1. Ni5Te6PdS6 [No. 63], (011)-oriented surface: ML-BEEF-vdW, on RPBE's structures ΔE_ads of H* (DFT, BEEF-vdW) 0.0 eV
2. barium silver phosphide BaAg2P4 [No. 70], (102)-oriented surface: ML-DFT (r2SCAN) meta-GGA (r2SCAN) adsorption energy for *H -0.2 eV